Estimated by a model fitted to DFT

P4132 Mo3Al2C (110)/Pm-3m YZn (110) by ML-estimated r2SCAN+rVV10 -> work of separation 3.36 J/m²
Fd-3m YRh2 (110)/Pm-3m TmIn3 (110) by ML-estimated r2SCAN+rVV10 -> work of separation 3.08 J/m²
P-4m2 InGaP2 (100) [zincblende (110)]/Fm-3m PbTe (110) by ML-estimated r2SCAN+rVV10 -> work of separation 0.47 J/m²
I4/mmm Pt2Si (100)/P63/mmc Tc (0001) by ML-estimated r2SCAN+rVV10 -> work of separation 4.11 J/m²